At the ML-DFT-r2SCAN level, Hf10Pa5Al2Co4Te6 (Amm2, no. 38) shows a predicted band gap of 0.00 eV.
According to ML-HSE06 with spin-orbit coupling, Mn2Pd3S6 (Im-3m, no. 229) has a predicted band gap of 0.00 eV.
According to ML-DFT-r2SCAN, rhodium germanide (RhGe) (Pnma, no. 62) has a plasma frequency of 4.00 eV.
At the ML-r²SCAN with HSE06 band edges level, S on N's site in AlN (F-43m) (remark: further charges may be stable) shows a transition level above valence band (+1/0) of 4.47 eV.
According to ML-DFT-r2SCAN, Ca2Ni3PdSb4 (P-4m2, no. 115) has a bulk modulus of 89 GPa.
At the ML-DFT-r2SCAN level, KAg6F12 (P1, no. 1) shows a shear modulus of 11.9 GPa.
At the ML-r²SCAN+rVV10 level, HoAgS2 (P43212) shows a mean electron effective mass of 0.68 electron masses.
At the ML-DFT-r2SCAN level, a CaFeIn(001) slab (Cmmm, no. 65) shows a work function of 3.23 eV.
According to ML-HSE06+SOC, the junction between GaAs0.6875Sb0.3125 and In0.375Ga0.625P, strained to GaAs (001) (remark: this method failed a lab check) has an electron barrier from the first layer into the second of 0.17 eV.
At the ML-r²SCAN+rVV10 level, CaMgCd2Te4 (I-4, no. 82) shows a formation energy of -0.87 eV per atom.
According to ML-DFT-r2SCAN, crystalline NbIr/a-HfO2 (remark: a learned potential made the glass) has a unrelaxed work of separation of 3.71 J/m².
At the ML-HSE06+SOC level, the junction between ZnSe0.3125Te0.6875 and InAs0.0625P0.9375, strained to In0.75Al0.25As (001) (remark: this method failed a lab check) shows a hole barrier from the first layer into the second of 0.14 eV.
At the ML-r²SCAN+rVV10 level, Mg2SrSnSe4 (P-421c, no. 114) shows a predicted band gap of 0.78 eV.
According to ML-r²SCAN+rVV10, a VAu5BeSb3(001) slab (Pmma, no. 51) has a surface energy of 0.66 J/m².
According to an ML model of a dielectric-dependent hybrid+SOC, Sr0.5Ca0.5TiO3/CaZr0.75Ti0.25O3 on AgNbO3(001) (remark: this method failed a lab check) has an electron barrier from the first layer into the second of 0.84 eV.
At the ML-r²SCAN+rVV10 with HSE06 band edges level, a CsCl-type TmTl(100) contact to cubic SrO(100), fit 2 (remark: this method failed a lab check; 4f levels left out) shows an electron barrier of 0.18 eV.
According to ML-r²SCAN+rVV10, an IrSiS3(0001) slab (R-3, no. 148) has an ionization potential of 5.77 eV.
At the ML-DFT-r2SCAN level, melt-quenched amorphous silicon aluminum oxynitride (Al/(Si+Al) = 0.06, N/(N+O) = 0.05) (remark: a learned potential made the glass) shows a static dielectric constant of 4.10.
According to ML-r²SCAN+rVV10, amorphous Si84Al8Se8 oxide (remark: a learned potential made the glass) has a density of 2.37 g/cm³.
At the ML model of a dielectric-dependent hybrid+SOC level, the junction between LaGa0.25Y0.75O3 and LaScO3, strained to BiSc0.75In0.25O3 (001) (remark: this method failed a lab check) shows an electron barrier from the first layer into the second of -0.31 eV.
At the ML model of a dielectric-dependent hybrid+SOC level, K0.5Na0.5TaO3/SrHf0.25Sn0.75O3 on GdScO3(001) (remark: this method failed a lab check) shows an electron barrier from the first layer into the second of 1.22 eV.
At the ML-r²SCAN+U level, RbMgNiF6 (Imma, no. 74) shows a bulk modulus of 60 GPa.
According to ML-DFT-r2SCAN, melt-quenched amorphous Y0.31Ge0.24As0.42Se0.03 (remark: a learned potential made the glass) has a static dielectric constant of 19.6.
According to ML-DFT-r2SCAN, Ti4IrZn (C2/m, no. 12) has a predicted band gap of 0.00 eV.
According to ML-r²SCAN+rVV10, CrAg7Te4Pt4 (P2/m, no. 10) has a predicted band gap of 0.00 eV.
According to ML-DFT-r2SCAN, the (101) surface of Na2B (I4/mmm) has a work function of 2.55 eV.
At the ML-DFT-r2SCAN level, HfRuRhY (F-43m, no. 216) shows a shear modulus of 63 GPa.
According to ML-r²SCAN+rVV10, the monoclinic TaAs2(100)/tetragonal TiAl3(101) interface (remark: this method failed a lab check) has a work of separation of 3.00 J/m².
According to an ML model of a dielectric-dependent hybrid+SOC, K0.5Ag0.5NbO3/LaGa0.5Sc0.5O3 on SrTiO3(001) (remark: this method failed a lab check) has a hole barrier from the first layer into the second of 0.57 eV.
According to ML-DFT-r2SCAN, a MgZnSn(10-10) slab (P63mc, no. 186) has a surface energy of 0.71 J/m².
At the ML-DFT-HSE06 level, F on O's site in Ba2TmNbO6 (Fm-3m) (remark: further charges may be stable; 4f levels left out) shows a transition level above valence band (+1/0) of 4.10 eV.
According to ML-DFT-r2SCAN, the Si(100)–Ta3Sn interface has an interface energy of 0.73 J/m².